These calculated values have been blurred a little, so none is exact.

Within approximate r2SCAN with HSE06 band edges, the Φ_Bp for the ErGa3/InAlP2(110) metal-semiconductor junction (remark: this method failed its lab check; 4f levels left out) comes to 1.40 eV.
The approximate r2SCAN+rVV10 with HSE06 band edges result for the Φ_Bp of monolayer h-BN on Au(111) is about 1.88 eV.
The short answer is that the approximate r2SCAN with HSE06 band edges Φ_Bp for a-HfO2 with a crystalline Ir3Zn overlayer, with 2 O/nm² at the interface (remark: a learned potential made the glass; doubtful) is about 2.9 eV.
For cubic LaPb3(110)/orthorhombic antiperovskite Ca3AsN(100) (remark: this method failed a lab check: a barrier's change between two metals on one substrate), the Φ_Bp expected from approximate r2SCAN+rVV10 with HSE06 band edges is 0.83 eV.
With the approximate r2SCAN+rVV10 with HSE06 band edges functional, the Φ_Bp for 1L GeS/Bi(01-12) (remark: this method failed a lab check: a barrier's change between two contacts, against spectra) works out to 1.17 eV.
The entry for the Lu3Si5/Si(111) metal-semiconductor junction, with segregated Mo (remark: this method failed its lab check) records the approximate r2SCAN with HSE06 band edges Φ_Bp as 1.24 eV.
[approximate r2SCAN with hybrid band edges] The ΔE_v (barrier for holes from InGaSb2 into SiO2) for amorphous SiO2 on InGaSb2 (remark: a learned potential made the glass; this method failed its lab check) is 5.58 eV.
